# A fitted model's guesses for materials that may not exist (not first-principles results)

1. amorphous Si0.6Ca0.4O1.6 on GaN: ML-r²SCAN with hybrid band edges (remark: a learned potential made the glass; this method failed a lab check) electron barrier 3.1 eV
2. amorphous Sc₀.₆Nd₀.₄O₁.₅ on a ML WSe₂ substrate: ML-r²SCAN with hybrid band edges (remark: a learned potential made the glass; this method failed a lab check; 4f levels left out) electron barrier 2.7 eV